Machine-learning estimates for possibly hypothetical materials (not first-principles results)

[ML-r2SCAN and r2SCAN+rVV10] ZnGe8S in Imm2: total (electronic + ionic) dielectric constant = 15.6
[ML-r2SCAN] Zr2Pd on a GaP(110) substrate: γ_int = -0.57 J/m²
[ML-r2SCAN+rVV10] interface between Pd(001) and CaWO4(112) (remark: this method failed a lab check): work of separation (WoS) = 0.80 J/m²
[ML-HSE06+D3] Lu3Ga5O12 garnet: high-frequency dielectric constant = 3.67
[ML-r2SCAN] Al3Nb on a-HfSiO4, with 2 interfacial O atoms per nm² (remark: a learned potential made the glass): work of separation W_sep without relaxation = 1.37 J/m²
[ML-HSE06] NiSe4Zn2 in Fd-3m, No. 227: predicted band gap = 0.00 eV
[ML-r2SCAN] Ge2Pd6Pt in R-3m, No. 166, (01-18) slab: electron work function = 4.84 eV
[an ML model of the study of a defect (r2SCAN, against HSE06's band edges)] orthorhombic barium metasilicate, substitutional N impurity at the O site (NO) (remark: further charges may be stable): mid-gap defect formation energy in the most favourable chemical-potential limit = 1.64 eV
[ML-r2SCAN] PtTe2 on a GaN(000-1) substrate: γ_int = 1.52 J/m²
[ML-PBEsol] AlGa7Ni7SiSn8 in Amm2, No. 38, (001) slab: γ_surf = 0.74 J/m²
[ML-r2SCAN] Th2SiC in P63/mmc: bulk resistivity at room temperature = 77 μΩ-cm
[ML-r2SCAN with hybrid band edges] GaN covered by a-Pr0.8Sc0.2O1.5 (remark: a learned potential made the glass; this method failed a lab check; 4f levels left out): conduction-edge offset (barrier for electrons) = 1.52 eV
[ML-r2SCAN] Nb impurity in Ni at T = 800 K: free energy of solute segregation to grain boundaries = -0.60 eV
[ML-r2SCAN+rVV10] Al2O6Se in P4_2/mnm, No. 136: E_f = -2.20 eV per atom
[ML-HSE06] ZnS in F-43m, N on S's site (remark: further charges may be stable): (−1/0) thermodynamic transition level above the valence band edge = 0.36 eV
[ML-r2SCANh] Cu7Ga8LiO22W2 in Pnma, No. 62: predicted band gap = 2.01 eV
[ML-r2SCAN+rVV10 with HSE06 band edges] TiN(001) on HfO2(100) (polar orthorhombic hafnia structure): n-type barrier height = 1.58 eV
[ML-r2SCAN with hybrid band edges] amorphous Si0.7Y0.3O1.85 on SiGe (remark: a learned potential made the glass; this method failed a lab check): conduction-edge offset (barrier for electrons) = 2.95 eV
[ML-HSE06] F5O2Pb2V in P-1, No. 2: high-frequency dielectric constant = 3.48
[ML-r2SCAN+U] barium sulfite in R3m, No. 160: modulus of elasticity in shear = 21.3 GPa
[ML-r2SCAN+rVV10] V(110) [Im-3m] grown on Bi2Se3(0001) [R-3m] (remark: this method failed a lab check): work of interfacial separation = 2.83 J/m²
[an ML model of a learned potential] Ga16Sb24S60 glass (at.%): volumetric mass density = 3.85 g/cm³
[ML-r2SCAN+rVV10] ordered Si0.5Ge0.5Ag2Te2Se in P-6m2, No. 187, (10-10) slab: γ_surf = 0.34 J/m²
[ML-r2SCAN+rVV10 with HSE06 band edges] Cu3VSe4(100) [P-43m] covered by Cu2ZnGeS4(001) [I-42m]: valence-band offset (Cu2ZnGeS4 minus Cu3VSe4) = 0.25 eV